- amorphous Ni77Al23 oxynitride with 29% N: ML-r²SCAN+rVV10 (remark: a learned potential made the glass) mean cation coordination number 4.5
- amorphous Al₀.₄₂Ba₀.₃₉Si₀.₁₂La₀.₀₇O₁.₃₆: ML-r²SCAN+rVV10 (remark: a learned potential made the glass) mean cation coordination number 5.4
- amorphous Si₀.₇₉La₀.₂₁O₁.₉: ML-r²SCAN+rVV10 (remark: a learned potential made the glass) mean cation coordination number 4.5
- amorphous Mg49Sn29Ga22 oxide: ML-r²SCAN+rVV10 (remark: a learned potential made the glass) mean cation coordination number 5.1
- amorphous Al₀.₃₉Sr₀.₂₃Si₀.₂₁P₀.₁₇O₁.₆₆: ML-r²SCAN+rVV10 (remark: a learned potential made the glass) mean cation coordination number 4.8
- amorphous Si₀.₄₉Sn₀.₃₄Zn₀.₁₇O₁.₈₃: ML-r²SCAN+rVV10 (remark: a learned potential made the glass) mean cation coordination number 4.6
- amorphous Zr45Si34Hf21 oxynitride with 28% N: ML-r²SCAN+rVV10 (remark: a learned potential made the glass) mean cation coordination number 5.4
- amorphous S68Ba25Na7 oxide: ML-r²SCAN+rVV10 (remark: a learned potential made the glass) mean cation coordination number 5.0
- amorphous Si₀.₅B₀.₂₄Ca₀.₁₈Ti₀.₀₈O₁.₇: ML-r²SCAN+rVV10 (remark: a learned potential made the glass) mean cation coordination number 4.2
- amorphous Ni70Si17Ge13 oxide: ML-r²SCAN+rVV10 (remark: a learned potential made the glass) mean cation coordination number 4.5
- amorphous La₀.₆₉Li₀.₃₁O₁.₁₉: ML-r²SCAN+rVV10 (remark: a learned potential made the glass) mean cation coordination number 5.7
- amorphous silicon indium oxynitride (Si₀.₈₆In₀.₁₄O₀.₉₈₅N₀.₆₃): ML-r²SCAN+rVV10 (remark: a learned potential made the glass) mean cation coordination number 4.2
- amorphous Ga53Al29Ge18 oxide: ML-r²SCAN+rVV10 (remark: a learned potential made the glass) mean cation coordination number 4.6
- amorphous aluminum silicon titanium oxynitride (Al₀.₈₄Si₀.₀₉Ti₀.₀₇O₁.₀₁₆N₀.₃₇₆): ML-r²SCAN+rVV10 (remark: a learned potential made the glass) mean cation coordination number 4.4
- amorphous InZnGaOx (In:Zn:Ga = 64:30:6): ML-r²SCAN+rVV10 (remark: a learned potential made the glass) mean cation coordination number 5.1
- amorphous B₀.₈₆Si₀.₁₄O₁.₅₇: ML-r²SCAN+rVV10 (remark: a learned potential made the glass) mean cation coordination number 3.4
- amorphous Bi₀.₅₉Ba₀.₄₁O₁.₃: ML-r²SCAN+rVV10 (remark: a learned potential made the glass) mean cation coordination number 5.0
- amorphous Si40In33Ga16Al11 oxide: ML-r²SCAN+rVV10 (remark: a learned potential made the glass) mean cation coordination number 4.6
- amorphous W₀.₉₇Al₀.₀₃O₂.₉₆: ML-r²SCAN+rVV10 (remark: a learned potential made the glass) mean cation coordination number 5.1
- amorphous B₀.₇₂Al₀.₁₄Si₀.₁₄O₁.₅₇: ML-r²SCAN+rVV10 (remark: a learned potential made the glass) mean cation coordination number 3.4
- amorphous Y96Ta4 oxide: ML-r²SCAN+rVV10 (remark: a learned potential made the glass) mean cation coordination number 6.1
- amorphous Hf₀.₄₄Zr₀.₄₄Lu₀.₁₂O₁.₉₄: ML-r²SCAN+rVV10 (remark: a learned potential made the glass) mean cation coordination number 6.5
- amorphous Si₀.₆Ba₀.₂₈Ti₀.₁₂O₁.₇₂: ML-r²SCAN+rVV10 (remark: a learned potential made the glass) mean cation coordination number 5.1
- amorphous Si₀.₅₁Ca₀.₃₁B₀.₁₈O₁.₆: ML-r²SCAN+rVV10 (remark: a learned potential made the glass) mean cation coordination number 4.5